Rough figures, taken from calculations and perturbed at random

monoclinic ZrO2, C substituting for O and Y on the Zr sublattice side by side
functional: approximate HSE06
fixed-charge binding energy for C_O(0) + Y_Zr(-1) → C_O–Y_Zr(-1): 0.45 eV

4H-SiC, nearest-neighbor pair of N at a C site and F substituting for C
functional: approximate HSE06
0/-1 level relative to the VBM: 3.26 eV